Within ML-r2SCAN+rVV10, Ba4Mg3Al5 (P-1) is found to have an intensity reflection coefficient at 650 nm of 55.5 %.
Y3ScAl8 (R3m) was studied in ML-DFT (r2SCAN), where its intensity reflection coefficient at 650 nm equals 61.6 %.
Within ML-DFT (r2SCAN), Sc2RhCu (Pnma) is found to have an intensity reflection coefficient at 650 nm of 52.2 %.
Within ML-DFT (r2SCAN), Sr$_2$FeAg$_3$H$_4$ (No. 59) is found to have an intensity reflection coefficient at 650 nm of 49.8 %.
NbVCo$_4$ (No. 216) was studied in ML-DFT (r2SCAN), where its intensity reflection coefficient at 650 nm equals 61.2 %.
Within ML-DFT (r2SCAN), Pd2Pt6Ga (C2/m) is found to have an intensity reflection coefficient at 650 nm of 72.9 %.
Within ML-r2SCAN+rVV10, CsPt2Bi2 (I4/mmm) is found to have an intensity reflection coefficient at 650 nm of 48.7 %.
CrMn$_4$Al$_3$ (No. 123) was studied in ML-DFT (r2SCAN), where its intensity reflection coefficient at 650 nm equals 52.1 %.
Within ML-DFT (r2SCAN), Al4SnPt5 (P4/mmm) is found to have an intensity reflection coefficient at 650 nm of 63.7 %.
La2Ni3Bi4Pt (P21/m) was studied in ML-r2SCAN+rVV10, where its intensity reflection coefficient at 650 nm equals 51.5 %.
Within ML-DFT (r2SCAN), Ca$_{15}$Ti$_6$Cu$_6$Ni$_4$Se$_3$ (No. 156) is found to have an intensity reflection coefficient at 650 nm of 49.4 %.
Within ML-DFT (r2SCAN), Pd$_2$TiB (No. 63) is found to have an intensity reflection coefficient at 650 nm of 56.5 %.